Machine-learning estimates, not calculations

AuSn<sub>4</sub>(010) on TaSi<sub>2</sub>(10-10)
functional: ML-estimated r2SCAN+rVV10
interfacial work of separation: 2.1 J/m²

Ti(10-11) on Pt(100)
functional: ML-estimated r2SCAN+rVV10
interfacial work of separation: 6.92 J/m²

K(110) on zinc blende-type BN(110)
functional: ML-estimated r2SCAN+rVV10
remark: this method failed its lab check
interfacial work of separation: 0.91 J/m²

MgCu<sub>2</sub>(110) on Nb<sub>3</sub>Al<sub>2</sub>C(110)
functional: ML-estimated r2SCAN+rVV10
interfacial work of separation: 3.26 J/m²

Pm-3m TmMg(100) on Pnma NiGe(101)
functional: ML-estimated r2SCAN+rVV10
interfacial work of separation: 3.35 J/m²

Bi(0001) on tetragonal YSi<sub>2</sub>(101)
functional: ML-estimated r2SCAN+rVV10
interfacial work of separation: 0.74 J/m²

Pd(110) on Hf<sub>3</sub>AlN(010)
functional: ML-estimated r2SCAN+rVV10
interfacial work of separation: 5.42 J/m²

HfSi<sub>2</sub>(001) on Ti<sub>3</sub>Al(10-10)
functional: ML-estimated r2SCAN+rVV10
interfacial work of separation: 3.99 J/m²

BaAg<sub>5</sub>(10-10) on CuSe<sub>2</sub>(010)
functional: ML-estimated r2SCAN+rVV10
interfacial work of separation: 1.65 J/m²

Ta<sub>3</sub>B<sub>2</sub>(111) on Nb<sub>5</sub>N<sub>6</sub>(0001)
functional: ML-estimated r2SCAN+rVV10
interfacial work of separation: 2.93 J/m²

ZrW<sub>2</sub>(111) on LuS(100)
functional: ML-estimated r2SCAN+rVV10
interfacial work of separation: 2.5 J/m²

R3m MoS2(0001) on P3221 CaIr2P2(0001)
functional: ML-estimated r2SCAN+rVV10
interfacial work of separation: 0.77 J/m²

I41/amd Mo2N(001) on I-4 Ni3P(110)
functional: ML-estimated r2SCAN+rVV10
interfacial work of separation: 3.34 J/m²

MgAu(100) on RuSb<sub>2</sub>(110)
functional: ML-estimated r2SCAN+rVV10
remark: this method failed a lab check: work of separation
interfacial work of separation: 1.48 J/m²

TaIr<sub>3</sub>(110) on ScRh<sub>3</sub>(111)
functional: ML-estimated r2SCAN+rVV10
interfacial work of separation: 4.62 J/m²

Hf<sub>3</sub>Ge<sub>2</sub>(111) on CuTe(001)
functional: ML-estimated r2SCAN+rVV10
interfacial work of separation: 1.78 J/m²

Mo<sub>3</sub>Si(110) on SrSn(010)
functional: ML-estimated r2SCAN+rVV10
interfacial work of separation: 1.81 J/m²

Mo<sub>5</sub>Ge<sub>3</sub>(100) on Sc<sub>3</sub>InN(100)
functional: ML-estimated r2SCAN+rVV10
interfacial work of separation: 2.44 J/m²

CuPd(110) on W-terminated WC(0001)
functional: ML-estimated r2SCAN+rVV10
remark: this method has passed no lab check, and failed one on pairs that react
interfacial work of separation: 4.57 J/m²

Nb<sub>3</sub>B<sub>4</sub>(101) on Pt<sub>2</sub>Si(101)
functional: ML-estimated r2SCAN+rVV10
interfacial work of separation: 3.49 J/m²

Co<sub>2</sub>FeAl(111) on FeNi<sub>3</sub>(100)
functional: ML-estimated r2SCAN+rVV10
interfacial work of separation: 4.73 J/m²

HfSi(001) on TeO<sub>2</sub>(110)
functional: ML-estimated r2SCAN+rVV10
remark: this method failed a lab check: work of separation
interfacial work of separation: 2.03 J/m²

V<sub>3</sub>Sn(100) on Lu(10-10)
functional: ML-estimated r2SCAN+rVV10
interfacial work of separation: 3.17 J/m²

R-3m Bi(01-12) on P42/mnm SnO2(110)
functional: ML-estimated r2SCAN+rVV10
remark: this method failed a lab check: work of separation
interfacial work of separation: 1.1 J/m²